Read every value below as a machine-learned estimate of what the stated method would give, not as a calculation or measurement. Some random noise has been added.

ML-predicted HSE06 predicts the association energy (energy released on pairing, with all species neutral) for a complex of the Ru_i defect and one B atom in an interstitial position at nearest-neighbour separation in zinc-blende CdTe to be 3.3 eV.
Here the bulk-to-interface transfer energy (dopant energy at the best interface site minus that in the semiconductor) for the Pb/Si(111) heterointerface hosting N at an interstitial site (remark: an idealized interface) is given by ML-predicted r2SCAN as -0.6 eV.
When the defect in Ge (Fd-3m) made by adding the B interstitial to a vacancy with two Si on neighbouring lattice sites is treated with ML-predicted HSE06, the attachment energy (one extra neutral interstitial joining a neutral cluster, positive if bound) is 6.24 eV.
Going by ML-predicted HSE06, the pair binding strength (energy by which the neutral pair lies below its separate neutral constituents) for the Al vacancy adjacent to Ru at an interstitial site in wurtzite AlN should be 9.4 eV.
For a single Al adatom directly beside Ni on the W sublattice in monolayer WSe2 (remark: all defects neutral), the defect-pair binding energy at the ML-predicted HSE06 level of theory is 3.2 eV.
With the ML-predicted HSE06 functional, the neutral-pair binding energy for one W atom in place of a host Cu atom and an empty O lattice site side by side in Cu2O (Pn-3m) works out to about 0.4 eV.
The ML-predicted r2SCAN+rVV10 value of the interfacial work of separation for Ca(111) on C-ended tungsten carbide-type WC(0001) with 11.6 B atoms per square nanometre trapped beneath the film (remark: this method has passed no lab check, and failed one on pairs that react) is 1.8 J/m2.
